Task: estimate the ML-r²SCAN+rVV10 result for the hexagonal Re (10-11)/orthorhombic Sr2Sn (001) interface (remark: this method failed a lab check).
Answer: work of separation 2.2 J/m^2

Q: What does ML-r²SCAN+rVV10 give for the tetragonal MnIr (112)/cubic CaO (100) interface, lattice match 2 (remark: this method failed a lab check)?
A: The work of separation is 1.5 J/m^2.

Task: estimate the ML-r²SCAN+rVV10 result for the tetragonal ZrSiS (001)/cubic BeS (110) interface (remark: this method failed a lab check).
Answer: work of separation 0.2 J/m^2

Q: What does ML-r²SCAN+rVV10 give for the 3R-CuCrO2 (01-12)/hexagonal Ru (10-10) interface, lattice match 3 (remark: this method failed a lab check)?
A: The work of separation is 2.4 J/m^2.